Output of a DFT surrogate for possibly hypothetical materials:

| formula | space group | theory | result |
|---|---|---|---|
| Cu2InAlSe4 | I-4 | ML-DFT (r2SCAN) | electronic permittivity by r2SCAN 9 |
| La(OH)2Cl | P2_1/m | ML-r2SCAN and r2SCAN+rVV10 | electronic permittivity 3.4 |
| MnSc2VO6 | P2/c | ML-r2SCAN+U and HSE06 | electronic permittivity 4.9 |
| Ba12UTl2Ag2Te7S9 | C2/m | ML-HSE06, on the structure from r2SCAN+rVV10 | electronic permittivity in HSE06 5.6 |
| LiNi4CoO6 | P2_12_12_1 | ML-hybrid DFT (HSE06) | electronic permittivity 5.4 |
| LuZrTaO6 | P2_1/c | ML-hybrid DFT (HSE06) | electronic permittivity 4.3 |
| Ba2Na18MgBr24 | R-3m | ML-hybrid DFT (HSE06) | electronic permittivity 2.8 |
| Mg4Cd2Te3Se2S | R3m | ML-DFT (r2SCAN) | electronic permittivity by r2SCAN 5.3 |
| RbLi9Sb4 | P63/mmc | ML-r2SCAN and r2SCAN+rVV10 | electronic permittivity 7.5 |
| Sr2MgSi2O7 | P-42_1m | ML-DFT (r2SCAN) | electronic permittivity by r2SCAN 2.7 |
| NaBS2O8 | C2/c | ML-DFT (r2SCAN) | electronic permittivity 2.3 |
| Bi3In5O12 | Pmmn | ML-hybrid DFT (HSE06) | electronic permittivity 4.9 |
| Bi3SbTe6 | P4/m | ML-hybrid DFT (HSE06) | electronic permittivity 24 |
| Li2HgCl4 | Cc | ML-DFT (r2SCAN) | electronic permittivity by r2SCAN 3.0 |
| Ga7InP8 | F-43m | ML-DFT (r2SCAN) | electronic permittivity by r2SCAN 9 |
| FeTe3O7Cl | P21/c | ML-HSE06, on the structure from r2SCAN+U | electronic permittivity 4.3 |
| EuBS3O12 | C2/c | ML-DFT (r2SCAN) | electronic permittivity 3.0 |
| Y3(BO3)S3 | P-1 | ML-r2SCAN+U and HSE06 | electronic permittivity 5.0 |
| TlCd2SbO6 | R3 | ML-r2SCANh | electronic permittivity 4.8 |
| BaCu14O8 | F222 | ML-r2SCAN+U and HSE06 | electronic permittivity 5.5 |
| AgScSnTe3 | Cmcm | ML-hybrid DFT (HSE06) | electronic permittivity 16 |
| SrY2NiO5 | Immm | ML-r2SCAN+U and HSE06 | electronic permittivity 4.0 |
| AgAlGe2O6 | C2/c | ML-hybrid DFT (HSE06) | electronic permittivity 2.9 |
| Cs2Hg3I8 | Cm | ML-DFT (r2SCAN) | electronic permittivity 4.1 |
| MgBeSiO4 | Pc | ML-hybrid DFT (HSE06) | electronic permittivity 2.6 |
| YBiWO7 | Cm | ML-DFT (r2SCAN) | electronic permittivity by r2SCAN 4.6 |
| Sr2GeSiAs4 | C2/c | ML-DFT (r2SCAN) | electronic permittivity 10 |
| Ga2Hg4Pt3Se6I7Br | P1 | ML-DFT (r2SCAN) | electronic permittivity by r2SCAN 6.7 |
| BaInNiF6 | C2 | ML-hybrid DFT (HSE06) | electronic permittivity 2.2 |
| Rb2AlGe4As7 | Cm | ML-DFT (r2SCAN) | electronic permittivity by r2SCAN 9 |
| SrLaMnN4 | P2_1/m | ML-hybrid DFT (HSE06) | electronic permittivity 5.7 |
| CdSc2S4 | I-4 | ML-DFT (r2SCAN) | electronic permittivity 5.3 |